Compound  Space group  Theory  Shear modulus μ [GPa]
hexagonal InIrY  P-62m  ML-r2SCAN  36.8